Predictions of a model fitted to DFT:

formula & symmetry & system & method & remark & result \\
\hline
monoclinic ordered Ba0.0625Ca0.9375ThO3 & Cm, no. 8 & - & ML-r²SCANh & - & estimated electronic band gap 5.2 eV \\
Os(0001) on PbWO4(101) (scheelite structure) & - & - & ML-r²SCAN+rVV10 with HSE06 band edges & - & φBn 2.0 eV \\
tetragonal Co2MoTe4 & I-42m, no. 121 & neutral cobalt vacancy (VCo), Co-rich regime & ML-r²SCAN+rVV10 & - & ΔEf 0.7 eV \\
tetragonal Sr2HF3 & P-4, no. 81 & - & ML-DFT (r2SCAN) & - & shear modulus of elasticity 30 GPa \\
Sr3Hf14Sc7ZnSn10 & Cc & - & ML-DFT (r2SCAN) & - & estimated electronic band gap 0.0 eV \\
Na2MgSnTe4 & C2 & (10-1) surface & ML-r²SCAN+rVV10 & - & VBM depth below vacuum 5.2 eV \\
V(110) on KBr(001) (rock salt structure) & - & - & ML-r²SCAN+rVV10 with HSE06 band edges & - & φBn 1.1 eV \\
monoclinic C14H20Se4 & P2_1/c, no. 14 & temperature: 300 & ML-DFT (r2SCAN) & - & directionally averaged lattice thermal conductivity κl at 300 K for a monoisotopic composition (Peierls–Boltzmann equation, r2SCAN) 1.2 W m-1 K-1 \\
AlAs0.625Sb0.375/Ge on AlAs(001) & - & - & ML-HSE06 + SOC & this method failed a lab check & conduction band offset of Ge with respect to AlAs0.625Sb0.375 0.0 eV \\
Pnma Nb2C(100) on R-3c Ga2O3(0001) & - & - & ML-r²SCAN+rVV10 with HSE06 band edges & this method failed a lab check & φBn 0.6 eV \\
orthorhombic Zr9In6Fe6B2C8 & Pmm2, no. 25 & - & ML-DFT (r2SCAN) & - & estimated electronic band gap 0.0 eV \\
orthorhombic Ba3Sc5Al2Zn3Bi12 & Pbam, no. 55 & - & ML-DFT (r2SCAN) & - & shear modulus of elasticity 24 GPa \\
trigonal Li2CrV2Se6 & P-3m1, no. 164 & - & ML-DFT (r2SCAN) & - & shear modulus of elasticity 27 GPa \\
orthorhombic ZnNiRhIr & Pmm2, no. 25 & - & ML-DFT (r2SCAN) & - & enthalpy of formation -0.1 eV atom⁻¹ \\
cubic Ni3Ga2Si3O12 & Ia-3d, no. 230 & neutral silicon vacancy (VSi), Si-rich regime & ML-DFT (r2SCAN) & - & ΔEf 12.9 eV \\
trigonal PtSe2(0001) on top of cubic SiC2N4(111) & - & - & ML-r²SCAN+rVV10 with HSE06 band edges & this method failed a lab check & φBn 3.8 eV \\
rhombohedral Mg4La & R-3m, no. 166 & - & ML-DFT (r2SCAN) & - & shear modulus of elasticity 21 GPa \\
cubic AlSb(110) with an orthorhombic Zn2SnO4(101) [spinel (111)] overlayer, lattice match 2 & - & - & ML-r²SCAN+rVV10 with HSE06 band edges & - & valence band offset of Zn2SnO4 with respect to AlSb -2.4 eV \\
TaAl3/4H-SiC(000-1) interface & - & - & ML-DFT (r2SCAN) & - & interfacial energy 1.7 J/m2 \\
(120) orthorhombic ZnBeO2 surface & Pna2_1, no. 33 & - & ML-DFT (r2SCAN) & - & surface energy per unit area 1.3 J/m2 \\
S50Te27Ge17Si6 glass & - & - & ML-r²SCAN+D3 & a learned potential made the glass & ΔEf -0.2 eV atom⁻¹ \\
double-layer Hf3Se2 & - & - & ML-r²SCAN+rVV10 & this method failed a lab check & separation work 0.50 J/m2 \\
CsSiAsTe & P1 & - & ML-r²SCAN+rVV10 & - & bulk modulus B0 16 GPa \\
tetragonal Co3NiZnGa3 & P4mm, no. 99 & - & ML-DFT (r2SCAN) & - & enthalpy of formation -0.2 eV atom⁻¹ \\
junction between InxGa1−xAs (x = 0.5625) and In0.125Ga0.875As0.375Sb0.625 on InP(110) & - & - & ML-HSE06 + SOC & this method failed a lab check & valence band offset of In0.5625Ga0.4375As with respect to In0.125Ga0.875As0.375Sb0.625 -0.6 eV \\
(001) tetragonal Mn4HfC4 surface & I4/m, no. 87 & - & ML-DFT-PBEsol & - & workfunction 4.3 eV \\
VIr on GaSb(001) & - & - & ML-r²SCAN with HSE06 band edges & this method failed a lab check & φBn 0.4 eV \\
monoclinic NaCdI2F & P2_1/m, no. 11 & - & ML-r²SCAN+rVV10 & - & estimated electronic band gap 3.1 eV \\
(2-10) triclinic InHfPSe6 surface & P1, no. 1 & - & ML-RPBE & - & DFT-RPBE CO adsorption energy -0.3 eV \\
cubic YPt2(100)/tetragonal Cu2CdSnS4(001) interface & - & - & ML-r²SCAN+rVV10 & this method failed a lab check & interface separation energy 2.4 J/m2 \\
rhombohedral Ti3S2 & R-3c, no. 167 & - & ML-hybrid DFT (HSE06) & - & estimated electronic band gap 0.0 eV \\
(100) cubic CaMnGe3 surface & Pm-3n, no. 223 & - & ML-DFT-PBEsol & - & surface energy per unit area 1.0 J/m2 \\